Machine-learning estimates:

Ti4Sr3BaO12 (P-6m2, no. 187); ML-r²SCAN+U and HSE06; largest shear thickness coupling k2: 18.9 %
PaSeBr3 (Cmcm, no. 63); ML-r²SCAN with spin–orbit coupling; valence spin splitting: 0.00 meV
Nb4Fe4Ge2CN2 (P-1); ML-DFT (r2SCAN); cohesive energy with spin-orbit coupling: 5.81 eV/atom
CaAu10In (Pmmm); ML-DFT (r2SCAN); resistivity times mean free path along best axis: 12.9 ×10⁻¹⁶ Ω m²